Estimated by a model fitted to DFT

Q: What does ML-estimated HSE06 give for a substitutional Al impurity at the Hf site paired with a substitutional Mo impurity at the Hf site in monoclinic HfO₂ (#14) (remark: shallow levels aren't counted)?
A: The (0/-1) thermodynamic transition level above the valence band edge is 3.55 eV.

Task: estimate the estimated HSE06 result for B on La's site next to interstitial H in hexagonal La2O3 (P-3m1).
Answer: binding energy E_b (positive = bound) for B(La)⁰ + Hᵢ⁺¹ → (B(La)–Hᵢ)⁺¹ 0.97 eV

Q: What does surrogate HSE06 give for a substitutional Be impurity at the Ga site paired with a substitutional Sc impurity at the Ga site in zinc-blende GaAs?
A: The binding energy E_b (positive = bound) for Be(Ga)⁻¹ + Sc(Ga)⁰ → (Be(Ga)–Sc(Ga))⁻¹ is 0.03 eV.

Task: estimate the estimated HSE06 result for Ag migration by the interstitial mechanism in In2O3 (Ia-3) (bixbyite, charge +2).
Answer: migration barrier 0.73 eV

Task: estimate the ML-estimated HSE06 result for a substitutional Ta impurity at the B site paired with a vacancy on the B sublattice in hexagonal BN.
Answer: binding energy E_b (positive = bound) for Ta(B)⁰ + V(B)⁻² → (Ta(B)–V(B))⁻² 3.65 eV

Task: estimate the ML-HSE06 result for an O antisite on the Zr site paired with interstitial Li in zircon-type ZrSiO₄.
Answer: binding energy E_b (positive = bound) for O(Zr)⁰ + Liᵢ⁺¹ → (O(Zr)–Liᵢ)⁺¹ 1.2 eV

Task: estimate the ML-predicted HSE06 result for a substitutional Si impurity at the Mo site paired with a substitutional Zr impurity at the Mo site in molybdenite (MoS₂) (#194).
Answer: binding energy E_b (positive = bound) for Si(Mo)⁻¹ + Zr(Mo)⁻² → (Si(Mo)–Zr(Mo))⁻³ -0.5 eV

Task: estimate the ML-predicted HSE06 result for a substitutional Li impurity at the Al site paired with a substitutional Mn impurity at the Al site in alpha-Al₂O₃ (remark: shallow levels aren't counted).
Answer: (+3/+2) thermodynamic transition level below the conduction band edge 8.08 eV

Q: What does surrogate r2SCAN give for diffusion of the Si(Al)-V(Al) complex in AlAs (#216) (zinc-blende, q = -2)?
A: The migration barrier is 2.2 eV.

Task: estimate the ML-predicted HSE06 result for Pd on Si's site next to interstitial Si in diamond cubic Si (Fd-3m) (remark: shallow levels aren't counted).
Answer: (+1/0) thermodynamic transition level above the valence band edge 0.49 eV

Task: estimate the ML-predicted HSE06 result for a Ga antisite on the O site paired with a substitutional Ti impurity at the Ga site in ZnGaInO₄ (#10) (ordered alloy).
Answer: binding energy E_b (positive = bound) for Ga(O)⁻¹ + Ti(Ga)⁺¹ → (Ga(O)–Ti(Ga))⁰ 0.8 eV

Task: estimate the ML-estimated HSE06 result for substitutional Re paired with substitutional S in diamond-cubic Ge (#227) (remark: shallow levels aren't counted).
Answer: (+3/+1) thermodynamic transition level below the conduction band edge 0.67 eV

Q: What does ML-predicted HSE06 give for a substitutional F impurity at the C site paired with interstitial K in 4H-SiC?
A: The binding energy E_b (positive = bound) for F(C)⁺² + Kᵢ⁺¹ → (F(C)–Kᵢ)⁺³ is -0.24 eV.

Q: What does ML-HSE06 give for a substitutional S impurity at the O site paired with interstitial Be in sinoite (Si₂N₂O) (remark: shallow levels aren't counted)?
A: The (+2/0) thermodynamic transition level above the valence band edge is 3.61 eV.

Task: estimate the estimated HSE06 result for a substitutional B impurity at the Ti site paired with a substitutional Be impurity at the Ti site in rutile TiO₂ (#136) (remark: shallow levels aren't counted).
Answer: (+1/0) thermodynamic transition level above the valence band edge 0.47 eV

Q: What does ML-predicted HSE06 give for substitutional Te paired with a lattice vacancy in C (#227) (remark: shallow levels aren't counted)?
A: The (-1/-2) thermodynamic transition level above the valence band edge is 4.71 eV.

Task: estimate the ML-predicted HSE06 result for a vacancy on the Sn sublattice paired with interstitial Cu in α-SnO.
Answer: binding energy E_b (positive = bound) for neutral pair from neutral constituents 2.22 eV

Task: estimate the ML-estimated HSE06 result for Sr on Hf's site next to Ti on Hf's site in HfZrO4 (Pc) (an ordered alloy).
Answer: binding energy E_b (positive = bound) for neutral pair from neutral constituents 0.69 eV

Q: What does ML-estimated HSE06 give for a substitutional F impurity at the Se site paired with a substitutional Sb impurity at the Zn site in zinc-blende ZnSe?
A: The binding energy E_b (positive = bound) for Fermi energy at the conduction band edge is 1.19 eV.

Task: estimate the surrogate HSE06 result for a substitutional Zr impurity at the Ga site paired with interstitial Cl in monoclinic Ga₂O₃.
Answer: binding energy E_b (positive = bound) for Zr(Ga)⁺¹ + Clᵢ⁰ → (Zr(Ga)–Clᵢ)⁺¹ 0.29 eV

Task: estimate the ML-predicted HSE06 result for Heᵢ migration in ZrO₂ (#137) (tetragonal, q = 0).
Answer: migration barrier 1.28 eV

Q: What does ML-estimated HSE06 give for a substitutional Te impurity at the O site paired with a substitutional Ti impurity at the Ge site in rutile GeO₂ (#136) (remark: shallow levels aren't counted)?
A: The (+4/+2) thermodynamic transition level below the conduction band edge is 3.15 eV.

Q: What does estimated HSE06 give for a substitutional Te impurity at the O site paired with a vacancy on the Zn sublattice in wurtzite ZnO (#186) (remark: shallow levels aren't counted)?
A: The (0/-1) thermodynamic transition level above the valence band edge is 1.98 eV.

Q: What does ML-HSE06 give for a substitutional Ca impurity at the Si site paired with a substitutional P impurity at the Si site in quartz (SiO₂) (#154) (remark: shallow levels aren't counted)?
A: The (+1/0) thermodynamic transition level above the valence band edge is 1.54 eV.